These calculated values have been blurred a little, so none is exact

sinoite (Si2N2O), (Al_Si + P_Si) complex by approximate HSE06 hybrid DFT -> binding energy (positive if they attract) (Al_Si(-1) + P_Si(-1) → Al_Si–P_Si(-2)) -0.4 eV
InGaZnO4 [P2/m], Hf on In's site next to Sn on Ga's site, an ordered alloy by approximate HSE06 hybrid DFT (remark: Hf_In–Sn_Ga(+2) can rearrange into a lower defect) -> binding energy (positive if they attract) (Hf_In(+1) + Sn_Ga(+1) → Hf_In–Sn_Ga(+2)) 0.37 eV
alpha-quartz SiO2 [P3221], Al on Si's site next to interstitial F by approximate HSE06 hybrid DFT (remark: Al_Si–F_i can rearrange into a lower defect; F_i can rearrange into a lower defect) -> binding energy (positive if they attract) (Al_Si(-1) + F_i(-1) → Al_Si–F_i(-2)) -0.68 eV
4H-SiC, migration of the fluorine interstitial, q = -1 by approximate HSE06 hybrid DFT -> migration barrier (within the (0 0 1) plane) 2.72 eV
GaN, (As_N + In_Ga) complex by approximate HSE06 hybrid DFT -> binding energy (positive if they attract) (Fermi level at the valence band's top) 0.45 eV
monoclinic HfO2 [P21/c], (In_Hf + Nb_Hf) complex by approximate HSE06 hybrid DFT -> binding energy (positive if they attract) (In_Hf(0) + Nb_Hf(+1) → In_Hf–Nb_Hf(+1)) 0.15 eV
ZrHfO4 [Pc], W_Hf defect, ordered alloy by approximate HSE06 hybrid DFT -> transition level above valence band (+1/0) 3.01 eV
CaF2 [Fm-3m], (O_F + v_Ca) complex by approximate HSE06 hybrid DFT (remark: O_F–v_Ca(+1) can rearrange into a lower defect; the host may rearrange around O_F–v_Ca(+1); the host may rearrange around O_F–v_Ca(-1); O_F–v_Ca can rearrange into a lower defect) -> transition level above valence band (+1/-1) 2.37 eV
2H-MoS2, (Re_Mo + v_Mo) complex by approximate HSE06 hybrid DFT -> transition level above valence band (0/-1) 0.64 eV
rutile TiO2, migration of the antimony interstitial, q = +5 by approximate r2SCAN meta-GGA (remark: r2SCAN's barrier changed by -0.58 eV from the smaller supercell to the larger, so it may not be converged in the cell's size) -> migration barrier (within the (0 0 1) plane) 1.72 eV
beta-Ga2O3 [C2/m], In on Ga's site next to a vacancy of O by approximate HSE06 hybrid DFT -> binding energy (positive if they attract) (between neutral defects) 0.33 eV
monoclinic ZrO2 [P21/c], C on O's site next to Sr on Zr's site by approximate HSE06 hybrid DFT -> transition level above valence band (+2/0) 3.59 eV
α-Al2O3 [R-3c], Ge on Al's site by approximate HSE06 hybrid DFT (remark: some electrons of Ge_Al(-3) may be the host's own) -> transition level above valence band (-1/-3) 8.03 eV
diamond-cubic C, migration of the hafnium interstitial, q = +1, unpaired electrons: 1 by approximate r2SCAN meta-GGA (remark: In r2SCAN a form with the displaced host atom further from the guest, or the host further rearranged, lies up to 1.2 eV below the lowest compact form) -> migration barrier (in all three dimensions) 2.29 eV
rhombohedral TaLiO3, migration of the platinum interstitial, q = +2 by approximate HSE06 hybrid DFT -> migration barrier (in all three dimensions) 1.39 eV
bulk 2H-WS2, migration of the vanadium interstitial, q = +2, unpaired electrons: 3 by approximate r2SCAN meta-GGA (remark: r2SCAN's barrier changed by -0.15 eV from the smaller supercell to the larger, so it may not be converged in the cell's size) -> migration barrier (within the (0 0 1) plane) 1.16 eV
Ge, (Sb_Ge + v_Ge) complex by approximate HSE06 hybrid DFT -> transition level above valence band (-2/-3) 0.34 eV
CuAu-I ordered GaInAs2 [P-4m2], (S_As + v_In) complex, ordered alloy by approximate HSE06 hybrid DFT -> transition level above valence band (0/-1) -0.25 eV
cubic BN, (v_B + H_i) complex by approximate HSE06 hybrid DFT -> transition level below conduction band (-1/-2) 3.28 eV
GaAs, (N_As + v_As) complex by approximate HSE06 hybrid DFT (remark: N_As–v_As(-3) can rearrange into a lower defect; N_As–v_As can rearrange into a lower defect; at or just beyond a band edge in HSE06) -> transition level below conduction band (-1/-3) 0.36 eV
InP, (Si_In + v_P) complex by approximate HSE06 hybrid DFT -> transition level above valence band (+3/+2) 0.4 eV
MgO, v_O defect by approximate HSE06 hybrid DFT -> transition level above valence band (+2/+1) 3.33 eV
rutile GeO2, (Ga_Ge + Si_Ge) complex by approximate HSE06 hybrid DFT -> transition level above valence band (0/-1) 0.47 eV
c-In2O3, (Ge_In + N_O) complex by approximate HSE06 hybrid DFT (remark: the host may rearrange around Ge_In–N_O(+5); Ge_In–N_O(+5) may not be converged) -> transition level above valence band (+5/+3) 0.49 eV